Surrogate-model predictions

Calculations on interstitial Fe next to interstitial H in monoclinic HfO2 (P21/c) with ML-predicted HSE06 (remark: shallow levels aren't counted) yield a transition level above valence band (+2/+1) of 3.14 eV.